All results below come from a machine-learned surrogate that estimates what the named method would give; none is a calculation or measurement. Some random noise has been added.

Within the ML-r2SCAN+rVV10 approximation, the work of separation after relaxation for the Al₃Sc (111)/B-ended aluminium diboride-structured HfB₂ (0001) stack with Cl impurities at 1.2e15 cm⁻² between the layers (remark: this method has passed no lab check, and failed one on pairs that react) takes the value 0.7 J/m².
Within ML-HSE06 hybrid DFT, the pair binding energy (positive if bound) for neutral pair from neutral constituents for substitutional W neighboring substitutional Li in Si comes to 2.41 eV.
Within the ML-r2SCAN meta-GGA approximation, the segregation energy (negative when the best interface site is more stable than a site inside the semiconductor) for As on a host lattice site at the buried interface of C₄₉-TiSi₂ (C49)-covered Ge (111) (remark: an idealized interface) takes the value -1.3 eV.
The work of separation (relaxed, with the impurity staying on whichever surface gives the lower energy) obtained with ML-r2SCAN meta-GGA for the interface between Cu (001) and HfO₂ (110) (polar orthorhombic hafnia type) containing Cl at 2.7 atoms per nm² (remark: not checked against measurements) is about 0.4 J/m².
Entry for Cu in an interstitial position neighboring a substitutional P atom (Cu_i–P_Si) in Si (silicon): ML-HSE06 hybrid DFT association energy for neutral defects (energy released on pairing) = 0.4 eV.
Here the segregation energy (best interface site versus semiconductor bulk, negative values favour pile-up) for Au at an interstitial site at the boundary between Ge (111) and a film of Li (bcc) (remark: an idealized interface) is given by ML-r2SCAN meta-GGA as about -3.2 eV.
The ML-r2SCAN meta-GGA result for the segregation energy (minimum dopant energy over interface sites minus its energy within the semiconductor) of S on the Si sublattice located at the SiGe (001)/LaRh₂ boundary (remark: an idealized interface) is -2.9 eV.
For the binding energy Eb for neutral defects (positive if bound) for the niobium-calcium pair (Nb_Si–Ca_Ge) in zinc-blende SiGe (an ordered alloy), the ML-HSE06 hybrid DFT value is 3.42 eV.
With ML-HSE06 hybrid DFT, the binding energy of the complex (energy released on pairing) for neutral pair from neutral constituents for Au on Ge's site next to Pd on Ge's site in diamond-cubic Ge (Fd-3m) is 0.44 eV.
The ML-r2SCAN+rVV10 functional places the interfacial work of separation (both surfaces relaxed, impurity retained by the one that binds it more strongly) for Au (001) on rhombohedral MoB2-structured MoB₂ (101̄4) with an amount of H equivalent to 0.89 ML between them (remark: this method has passed no lab check, and failed one on pairs that react) at 1.1 J/m².
The ML-r2SCAN meta-GGA data give the interface segregation energy (referenced to the dopant inside the semiconductor, negative if the best interface site attracts it) for the N interstitial located at the SiGe (001)/amorphous Ca₀.₈Ge₀.₂O₁.₂ boundary (remark: an idealized interface; a learned potential made the glass) as -1.92 eV.
The ML-r2SCAN meta-GGA prediction for the interfacial work of separation of MnP-structured NiGe (011) covered first with 0.82 ML of Si and then with RuAl (110) (remark: not checked against measurements) is 1.67 J/m².
For the binding energy (positive if they attract) (between neutral defects) for substitutional Be neighboring Co at an interstitial site (Be_Ge–Co_i) in diamond-cubic germanium (Fd-3m), the ML-HSE06 hybrid DFT value is about 1.5 eV.
Note that the ML-r2SCAN+rVV10 relaxed work of separation for Pt (111) deposited over an amount of H equivalent to 0.13 ML on wurtzite-structured ZnO (101̄0) (remark: this method failed a lab check: a work of adhesion's change between two substrates) is 1.7 J/m².
ML-HSE06 hybrid DFT predicts the binding energy (positive if they attract) (between neutral defects) for a sodium–gold defect pair (Na$_\text{i}$–Au$_\text{i}$) in zinc-blende GaSb to be about 0.6 eV.
The segregation energy (minimum dopant energy over interface sites minus its energy within the semiconductor) that ML-r2SCAN meta-GGA assigns to the Hf_i defect where HfOs meets Si (110) (remark: an idealized interface) is about -2.5 eV.
ML-HSE06 hybrid DFT predicts the Eb (neutral defects, positive if bound) for the Vac_Si–Ru_Si complex in silicon-I to be 2.5 eV.
